## hexagonal CdSe(0001)A/ZnBe2N2(0001) [P-3m1] heterojunction
ML-r2SCAN+rVV10 with HSE06 band edges results
valence offset (film less substrate): -0.06 eV

## rock-salt CdO(100)/tetragonal BaSrTi2O6(110) [perovskite (100)] heterojunction
ML-r2SCAN+rVV10 with HSE06 band edges results
valence offset (film less substrate): 0.06 eV

## orthorhombic Al2TiO5(010)/Ti2N2S(0001) [P-3m1] heterojunction
ML-r2SCAN+rVV10 with HSE06 band edges results
valence offset (film less substrate): -2.90 eV

## cubic Y2O3(110)/tetragonal Cu2S(100) heterojunction
ML-r2SCAN+rVV10 with HSE06 band edges results
valence offset (film less substrate): -2.19 eV

## tetragonal RbAlF4(100)/tetragonal MgSiAs2(001) heterojunction
ML-r2SCAN+rVV10 with HSE06 band edges results
valence offset (film less substrate): -5.57 eV

## cubic AgBr(100)/tetragonal MgSiAs2(001) heterojunction
ML-r2SCAN+rVV10 with HSE06 band edges results
valence offset (film less substrate): -0.75 eV

## hexagonal CdS(0001)B/tetragonal YPO4(100) heterojunction
ML-r2SCAN+rVV10 with HSE06 band edges results
valence offset (film less substrate): 2.55 eV

## cubic CaS(100)/cubic Bi4Si3O12(110) heterojunction
ML-r2SCAN+rVV10 with HSE06 band edges results
valence offset (film less substrate): 1.50 eV